Estimates from a network trained on simulations for possibly hypothetical materials (not calculations).

Compound  Space group  System  Functional  Remark  Result
orthorhombic Ra3SrO4  Cmmm  La at the Sr position  ML-r²SCAN with HSE06 band edges  further charges may be stable  (1+/0) charge transition level below the CBM 0.00 eV
tetragonal FeNiRh4Ta2  P4/mmm  (1 1 0) surface plane  ML-r2SCAN  -  average surface stress (fxx + fyy)/2 (positive in tension) 2.51 N/m
triclinic Cs12MnH32C12Cl8O13  P-1  -  ML-r²SCAN+rVV10  -  spacing between the uppermost valence band and the next one of like spin 0.043 eV
LaLiS2  P21/c  -  ML-r²SCAN shifted to the HSE06 gap  -  589 nm absorption coefficient due to k-conserving transitions 0.0 per μm
monoclinic KMnS2  C2/m  -  ML-r2SCAN  -  ferromagnetic stabilization energy relative to the lowest competing magnetic order -55 meV per magnetic atom
Mo3ICl7  P3m1  -  ML-r²SCAN+rVV10  -  energy offset of the next same-spin conduction band 0.01 eV
rhombohedral SiAlTe2  R3m  at 300 K  ML-r²SCAN+rVV10  -  median heat-carrier lifetime 35.4 ps
cubic NbAuPtZn  F-43m  -  ML-r2SCAN  -  imaginary part of the interband dielectric function at 3 eV 16.9